A fitted model's guesses for real and hypothetical materials:

Task: estimate the ML-r2SCAN result for the (100) surface of O6YGa5 (Cmmm).
Answer: surface energy per unit area 0.59 J/m2

Task: estimate the ML-r2SCAN result for the a-SiO₂/a-HfO₂ interface with Cs–Na oxide interlayer (cation ratio 75:25) (remark: a learned potential made the glass; this method failed a lab check; the HfO2 is largely crystalline).
Answer: ΔVt -2.174 V

Task: estimate the ML-r²SCAN+rVV10 result for melt-quenched amorphous aluminum titanium hafnium strontium oxide (Ti/(Al+Ti+Hf+Sr) = 0.26, Hf/(Al+Ti+Hf+Sr) = 0.25, Sr/(Al+Ti+Hf+Sr) = 0.18) (remark: a learned potential made the glass).
Answer: modulus of elasticity in tension 111 GPa

Task: estimate the ML-r²SCAN with HSE06's shift result for amorphous Lu45Fe40Ti15 oxide (remark: a learned potential made the glass; this method failed a lab check).
Answer: predicted optical band gap (Tauc) 4.14 eV

Task: estimate the ML-r2SCAN result for amorphous Hf53H19Al14O14 at 1.943 g/cm³ (remark: a learned potential made the glass).
Answer: static relative permittivity 15.9

Task: estimate the ML-r²SCAN+rVV10 result for I6 Rb2 Zr1 (Fm3̄m, #225).
Answer: electron effective mass m* 1.34 m_e

Task: estimate the ML-r2SCAN result for C₁₅H₁₃NO₇S (Pm, #6).
Answer: ε_inf 2.84

Q: What does ML-r²SCAN with HSE06 band edges give for the PdTe/AlGaN₂(0001) contact (remark: this method failed a lab check)?
A: The electron Schottky barrier is 1.33 eV.

Task: estimate the ML-r²SCAN+rVV10 result for the (010) facet of Li4 Se4 Th1 (C2/m, #12) (from the bulk band edges).
Answer: IP 5.55 eV

Task: estimate the ML-r²SCAN on a learned potential's paths result for V_Be migration in Be1 Mn1 O2 (I4̄2d, #122) (ion charge: 2, path: the easiest).
Answer: diffusion barrier 1.42 eV

Q: What does ML-RPBE give for the (100) facet of Al3 Na1 Nb2 O8 (P4/n, #85)?
A: The H adsorption energy (RPBE) is -0.42 eV.

Task: estimate the ML-r²SCAN+rVV10 result for Br2 Cl6 Ge1 Na4 Sn1 (Cm, #8).
Answer: shear modulus 8.5 GPa